ML estimates (not first-principles results)

With ML-r2SCAN, we obtain for YCu5 on GaAs(110) a specific interfacial energy of 0.27 J/m2. With ML-r2SCAN, we obtain for amorphous As37Si28Se35 (remark: a learned potential made the glass) a static relative permittivity of 8.9. Calculations on a neutral Al vacancy in BaCuAl (P4/nmm, #129) (Al-rich limit) with ML-r2SCAN+rVV10 yield an E<sub>f</sub> of 1.47 eV. Calculations on amorphous Ga–Si–W–O (21.7 at.% Ga, 7.3 at.% Si, 5.9 at.% W and 65 at.% O) with ML-r2SCAN+rVV10 (remark: a learned potential made the glass) yield an energy of formation from the elements of -2.22 eV atom⁻¹.